ML-HSE06 predicts that a missing Si atom (VSi) in Cs$_{3}$SiTe$_{3}$ (space group C2/m) (remark: further charges may be stable) has an acceptor ionization energy (0/1−) of 1.5 eV.
ML-r2SCAN predicts that crystalline Cu3Mo on amorphous Al2O3 with 2 O/nm² between them (remark: a learned potential made the glass; this method failed a lab check) has a gate electrode EWF of 4.7 eV.
ML-r2SCAN+rVV10 gives the (100) face of GeRh$_{2}$S$_{3}$ (space group P2$_{1}$) an ionization potential (IP) of 5.3 eV.
ML-r2SCAN with hybrid band edges gives amorphous Al0.9Tm0.1O0.91N0.39 on GaN (remark: a learned potential made the glass; this method failed a lab check; 4f levels left out) a conduction band discontinuity (Al$_{0.9}$Tm$_{0.1}$O$_{0.91}$N$_{0.39}$ relative to GaN) of 1.9 eV.